A fitted model's guesses for known or invented materials

With ML-r2SCAN+rVV10, we obtain for I4/mmm In(001) on Fd-3m ScNi2(100) a shortest interatomic distance across the interface of 2.6 angstrom. With ML-r2SCAN+rVV10, we obtain for R-3 Ba2BiSbO6(11-20) on Pnnm CaCl2(010) a shortest interatomic distance across the interface of 2.2 angstrom. Calculations on Rb2O(111) [Fm-3m] on top of Sb2Te3(0001) [R-3m] with ML-r2SCAN+rVV10 yield a shortest interatomic distance across the interface of 3.6 angstrom. Calculations on Fm-3m Mg2Ge(111) on Fm-3m SrS(100) with ML-r2SCAN+rVV10 yield a shortest interatomic distance across the interface of 2.6 angstrom.